Estimated by a model fitted to DFT

surrogate r2SCAN+rVV10 gives Pbcn FeAl3Si2(100) on C2/m Ga2O3(100) (remark: this method failed a lab check: work of separation) a W_sep of 0.95 J m-2. surrogate r2SCAN+rVV10 gives a KAs (001)/MgTa₂O₆ (100) stack a W_sep of 0.6 J m-2. surrogate r2SCAN+rVV10 predicts that Pm-3m TbMg(110) on Pnma SnS(100) (remark: this method failed a lab check: work of separation) has a W_sep of 1.57 J m-2. surrogate r2SCAN+rVV10 gives the Cu (111)–Bi₂O₃ (010) interface (remark: this method failed a lab check: a work of adhesion's change between two substrates) a W_sep of 0.74 J m-2. surrogate r2SCAN+rVV10 gives P63/mmc PdTe(0001) on P63/mmc Sr(0001) a W_sep of 2.49 J m-2. surrogate r2SCAN+rVV10 gives a TbZn (110)/YNi₂ (111) stack a W_sep of 2.64 J m-2. surrogate r2SCAN+rVV10 predicts that the Hf (0001)–Si-terminated Mo₅Si₃ (110) interface (remark: this method has passed no lab check, and failed one on pairs that react) has a W_sep of 3.72 J m-2. surrogate r2SCAN+rVV10 gives a Bi₂Al₄O₉ (001)/Ga₂AsP (001) [zincblende (100)] stack a W_sep of 1.07 J m-2. surrogate r2SCAN+rVV10 predicts that a CoPt (001)/VIr₃ (111) stack has a W_sep of 4.99 J m-2. surrogate r2SCAN+rVV10 gives a Cu (111)/Cu₃Al (021) stack a W_sep of 3.43 J m-2. surrogate r2SCAN+rVV10 predicts that a MgO (100)/InN (101̄0) stack has a W_sep of 1.19 J m-2. surrogate r2SCAN+rVV10 predicts that Fm-3m TaN(100) on F-43m CdTe(100) (remark: this method failed a lab check: work of separation) has a W_sep of 0.73 J m-2. surrogate r2SCAN+rVV10 gives a Ti₂InN (0001)/Nb (100) stack a W_sep of 4 J m-2. surrogate r2SCAN+rVV10 gives P42/mnm MgF2(110) on R-3m RbLaO2(0001) a W_sep of 0.25 J m-2. surrogate r2SCAN+rVV10 gives the Pd (001)–VSi₂ (112̄1) interface (remark: this method has passed no lab check, and failed one on pairs that react) a W_sep of 4.34 J m-2. surrogate r2SCAN+rVV10 predicts that a CoSi₂ (111)/HoMg (110) stack has a W_sep of 3.08 J m-2. surrogate r2SCAN+rVV10 gives the Au (111)–Sn-terminated Ti₂SnC (0001) interface (remark: this method has passed no lab check, and failed one on pairs that react) a W_sep of 1.74 J m-2. surrogate r2SCAN+rVV10 gives the CuAu (101)–IrSi (011) interface (remark: this method has passed no lab check, and failed one on pairs that react) a W_sep of 2.57 J m-2. surrogate r2SCAN+rVV10 predicts that P-3m1 MgBr2(0001) on R-3 CrGeTe3(0001) has a W_sep of 0.23 J m-2. surrogate r2SCAN+rVV10 predicts that Cmcm Fe3Al2Si4(001) on P63/mmc Tm(10-10) has a W_sep of 3.7 J m-2. surrogate r2SCAN+rVV10 gives Fm-3m Ac(110) on P63/mmc Re(10-11) a W_sep of 2.83 J m-2. surrogate r2SCAN+rVV10 predicts that a Ti₅Si₄ (100)/NbSe₂ (0001) stack has a W_sep of 1.92 J m-2. surrogate r2SCAN+rVV10 predicts that a CoSi (111)/TmIn₃ (111) stack has a W_sep of 3.03 J m-2. surrogate r2SCAN+rVV10 predicts that a Zr₅Al₃C (101̄0)/Ta₂GaC (0001) stack has a W_sep of 4.34 J m-2. surrogate r2SCAN+rVV10 gives C2/m CoGe(001) on Cmcm La3TaO7(001) (remark: this method failed a lab check: work of separation) a W_sep of 1.81 J m-2. surrogate r2SCAN+rVV10 gives a VN (100)/Sc₄C₃ (110) stack (remark: this method failed a lab check: work of separation) a W_sep of 2.39 J m-2. surrogate r2SCAN+rVV10 gives a VB (001)/BaNb₄O₆ (100) stack a W_sep of 3.66 J m-2. surrogate r2SCAN+rVV10 gives a Ta₂C (011̄1)/ZnGeAs₂ (101) stack (remark: this method failed a lab check: work of separation) a W_sep of 1.94 J m-2. surrogate r2SCAN+rVV10 predicts that a LaCu₂ (101̄0)/K (110) stack has a W_sep of 0.97 J m-2. surrogate r2SCAN+rVV10 predicts that a HfSiS (001)/SnO (001) stack (remark: this method failed a lab check: work of separation) has a W_sep of 0.29 J m-2. surrogate r2SCAN+rVV10 gives a Ta (100)/ZnAs (100) stack (remark: this method failed a lab check: work of separation) a W_sep of 3.32 J m-2. surrogate r2SCAN+rVV10 gives a HfRu (100)/ScB₂ (112̄0) stack a W_sep of 4.62 J m-2.